# Machine-learning estimates for possibly hypothetical materials (not first-principles results)

C5H5CuBrF4S [No. 15]
functional: ML-r²SCAN+rVV10 shifted to the HSE06 gap
birefringence in the long-wavelength limit: 0.181

BaTeF6 [No. 8]
functional: ML-r²SCAN+rVV10 shifted to the HSE06 gap
birefringence in the long-wavelength limit: 0.058

Sr3B2O5Cl2 [No. 19]
functional: ML-r²SCAN shifted to the HSE06 gap
birefringence in the long-wavelength limit: 0.0179

Li4MgN3H3 [No. 44]
functional: ML-r²SCAN shifted to the HSE06 gap
birefringence in the long-wavelength limit: 0.065

Na2MgH4 [No. 142]
functional: ML-r²SCAN shifted to the HSE06 gap
birefringence in the long-wavelength limit: 0.0078

Nd4Al4O11F2 [No. 15]
functional: ML-r²SCAN shifted to the HSE06 gap
birefringence in the long-wavelength limit: 0.0228

Tl3CrFeF11 [No. 36]
functional: ML-r²SCAN+U shifted to the HSE06 gap
birefringence in the long-wavelength limit: 0.045

Cs2HBr [No. 166]
functional: ML-r²SCAN+rVV10 shifted to the HSE06 gap
birefringence in the long-wavelength limit: 0.0063

MoGaMn4O8 [No. 82]
functional: ML-r²SCAN+U shifted to the HSE06 gap
birefringence in the long-wavelength limit: 0.039

AgAlMo2O8 [No. 148]
functional: ML-r²SCAN shifted to the HSE06 gap + SOC
birefringence in the long-wavelength limit: 0.041

RaZnP2O7 [No. 2]
functional: ML-r²SCAN shifted to the HSE06 gap
birefringence in the long-wavelength limit: 0.0190

ordered K0.75Rb0.25Bi2Br7 [No. 5]
functional: ML-r²SCAN+rVV10 shifted to the HSE06 gap
birefringence in the long-wavelength limit: 0.0242